ML estimates for known or invented materials (not simulated directly):

We ran ML-r2SCAN on Dy6MoO12 [R-3] and found that its elastic constant (C33) is 278 GPa.

When trigonal KTlF4 [P31] is calculated with ML-r2SCAN shifted to the HSE06 gap, the refractive index at 589 nm (across c) is 1.61.

We ran ML-r2SCAN on tetragonal Ba16YGa2AgAu10 [P4/mmm] and found that its formation energy with spin-orbit coupling is -0.60 eV/atom.

When monoclinic Rb2MnU3O12 [C2/m] is calculated with ML-r2SCAN shifted to the HSE06 gap, the birefringence at 589 nm is 0.053.

When orthorhombic V5Zn [Pmmn] is calculated with ML-r2SCAN, the Young's modulus is 148 GPa.

We ran ML-r2SCAN on the monoclinic Rb4Ba3Ag2Sn3S12 (100) surface [C2/c] (from the bulk band edges) and found that its electron affinity is 2.49 eV.

When trigonal InAlMoO6 [P-31c] is calculated with ML-r2SCAN shifted to the HSE06 gap, the refractive index at 589 nm (across c) is 2.42.

We ran ML-r2SCAN+rVV10 on a-Si31.7Sr8.4O35.9N23.9 (remark: a learned potential made the glass) and found that its mean bond length is 1.989 Å.

We ran ML-r2SCAN on La3Mo2 [P-3m1] and found that its permittivity at 633 nm (ε1) is -0.7.

We ran ML-r2SCAN+rVV10 on triclinic C18H12InS12 [P-1] and found that its net moment is 0.004 μB/atom.

We ran ML-r2SCAN+rVV10 with HSE06 band edges on an Y-on-Mg antisite (YMg) in triclinic MgYAgTe3 [P-1] (at the defect's most favorable μ limit) (remark: further charges may be stable) and found that its formation energy with Fermi level at valence band top (charge +1) is -0.06 eV.

We ran ML-r2SCAN on cubic CaNi3Fe2Ta2O12 [Pn-3] and found that its elastic constant (C11) is 344 GPa.

When P63/mmc Co(10-10) on Fm-3m NbN(100) is calculated with ML-r2SCAN+rVV10, the contact potential is 1.72 eV.

When cubic zirconium oxide sulfide is calculated with ML-r2SCAN, the largest thickness coupling k2 is 1.14 %.

We ran ML-r2SCAN with HSE06's shift on amorphous Zr69N19Al10Si2 oxide (remark: a learned potential made the glass; this method failed a lab check) and found that its refractive index at 633 nm is 2.115.

When orthorhombic Ba4MnGa2Se6F4 [Cmce] (300 K) is calculated with ML-r2SCAN, the median lifetime (heat carriers) is 11.1 ps.

When rhombohedral Ba2AuGa6Li4 [R-3m] is calculated with ML-r2SCAN, the permittivity at 633 nm (ε1) is -2.5.

When a tetragonal pentamolybdenum trisilicide (101)/cubic cobalt disilicide (111) junction, fit 2 is calculated with ML-r2SCAN+rVV10, the contact potential is -0.77 eV.

When rhombohedral SrHfRhIn [R3m] is calculated with ML-r2SCAN, the Poisson ratio is 0.330.

When tetragonal Ni2YSb [I4/mmm] is calculated with ML-r2SCAN, the reflectance (633 nm) is 53.0 %.

We ran ML-r2SCAN on Ba2Au [Pnnm] and found that its absorption of a small sphere in water (400 to 700 nm) is 60.4 μm²/μm³.

When tetragonal Ta2Nb6Mo8PPd3W4 [I4/mmm] is calculated with ML-r2SCAN, the rms Fermi velocity is 3.95 ×10⁵ m/s.

When the tetragonal LaAgGa6 (102) surface [P4/mmm] is calculated with ML-r2SCAN, the tensile surface stress averaged over directions is 1.67 N/m.

When a H interstitial (H_i) in trigonal Na3DySb2 [P-3m1] (at the defect's most favorable μ limit) is calculated with ML-r2SCAN with HSE06 band edges (remark: further charges may be stable), the formation energy with Fermi level at valence band top (charge +1) is 1.46 eV.

When CaSc3Zn4 [P4/mmm] is calculated with ML-r2SCAN, the unscreened plasma energy of free electrons is 4.17 eV.

We ran ML-r2SCAN on monoclinic CsH5Cl2O6F4 [P21/c] and found that its Debye temperature is 194 K.

When orthorhombic RbCoAuSe2 [Cmme] is calculated with ML-r2SCAN+rVV10 shifted to the HSE06 gap, the refractive index at 589 nm is 3.05.

We ran ML-r2SCAN on rhombohedral Ca4Mg3InPd8 [R-3m] and found that its plasmonic quality −ε1/ε2 at 633 nm is 1.01.

When cubic Ag2PtCd [F-43m] is calculated with ML-r2SCAN, the lowest plasmon is 11.4 eV.

When tetragonal PdBe4 [P42/m] is calculated with ML-r2SCAN, the transverse sound speed is 4.23 km/s.

When RbBi2 [Fd-3m] is calculated with ML-r2SCAN, the unscreened plasma energy of free electrons is 6.74 eV.

We ran ML-r2SCAN+rVV10 shifted to the HSE06 gap on monoclinic Rb2NaAsBr6 [P21/c] and found that its onset of direct absorption at 10 per μm is 3.74 eV.